{"compound": "ZrZn₆SiGe₂", "space_group": "Cmcm", "method": "ML-DFT (r2SCAN)", "predicted band gap [eV]": 0.00}
{"compound": "Re(0001) on SrMoO4(001) (scheelite structure)", "method": "ML-r2SCAN+rVV10 with HSE06 band edges", "electron barrier [eV]": 0.97}
{"compound": "a-(Ga₂O₃)₀.₂₉₅(SnO₂)₀.₄₀₃(ZrO₂)₀.₂₅₅(B₂O₃)₀.₀₄₇", "method": "ML-r2SCAN+rVV10", "remark": "a learned potential made the glass", "density [g/cm³]": 5.60}
{"compound": "amorphous SiO2/HfO2 with an oxide layer of 50% La and 50% Pa", "method": "ML-DFT (r2SCAN)", "remark": "a learned potential made the glass; this method failed a lab check; the HfO2 is largely crystalline", "threshold shift [V]": -0.347}
{"compound": "DyBeAl₄Ir₃", "space_group": "I4̄m2", "method": "ML-DFT (r2SCAN)", "phonon-limited resistivity at 300 K [μΩ cm]": 31.6}
{"compound": "BaYCuO₃", "space_group": "P2₁/m", "method": "ML-DFT (r2SCAN)", "bulk modulus [GPa]": 80}
{"compound": "distrontium germanide (Sr₂Ge)", "space_group": "Pnma", "system": "N_Ge defect", "method": "ML-hybrid DFT (HSE06)", "remark": "further charges may be stable", "transition level above valence band (+1/0) [eV]": 0.57}
{"compound": "Sn₄S₃", "space_group": "Pnnm", "method": "ML-DFT (r2SCAN)", "electronic permittivity by r2SCAN": 12.7}